Estimates, from a fitted model

Columns: ML-estimated bulk modulus [GPa]; ML-estimated enthalpy of formation [eV per atom]; ML-estimated Debye temperature θ_D [kelvins]
B5.4999KP0.1701: 120 -0.22 862
Rh$_{2}$MnSn$_{0.88}$Sb$_{0.12}$: 180 -0.54 299
Fe$_{5}$Li: 120 0.04 424
Cr$_{0.6}$Fe$_{0.4}$P$_{3}$O$_{9}$: 48 -2.34 498
TiCr$_{1.5}$Fe$_{0.5}$: 180 -0.13 498
MnGaRh: 140 -0.52 339
La$_{5}$O$_{17}$Sn$_{5}$: 190 -2.92 494
beryllium diphosphide (BeP$_{2}$): 80 -0.44 675
YbMg$_{3}$: 35 -0.10 277
H$_{9}$In$_{13}$: 35 0.12 176
NiB$_{4}$: 230 -0.13 891
CoPTeO6: 73 -1.70 399
SrZnAsF: 62 -2.05 323
BaBiBrO$_{2}$ [I4/mmm, no. 139]: 40 -2.11 188
Sm$_{4}$Er$_{3}$Fe$_{3}$O$_{15}$: 160 -3.21 444
Fe$_{2}$Ga$_{9}$Sr: 80 -0.27 321
Na7Tl2PSe7: 21 -0.92 170
CrNbO$_{3}$: 170 -2.52 503
ZrGeO: 160 -2.05 471
PrFeS3: 77 -1.51 301
Y2IrIn8 [P4/mmm]: 72 -0.47 224
CsInSiTe$_{4}$ [Pna2$_{1}$, no. 33]: 15 -0.58 132
BaSi$_{2}$Pt$_{2}$: 90 -0.93 251
SrNiGe2O6: 110 -2.16 442
Tm$_{0.1}$Gd$_{0.9}$: 38 -0.10 174
Bi$_{2}$TeCl: 40 -0.44 135
Al$_{5}$In$_{2}$P$_{7}$: 80 -0.63 428
La$_{0.7}$Pr$_{0.3}$Mn$_{0.93}$Sb$_{2}$: 58 -0.84 230